ML-HSE06 gives the (0001) facet of trigonal Ca3NiTa2O9 (P-3m1) (from the bulk band edges) an ionization potential of 5.40 eV.

ML-r2SCAN+rVV10 predicts that the (10-14) surface of Bi2SeS2 (R3m) (from the bulk band edges) has an ionization potential of 5.40 eV.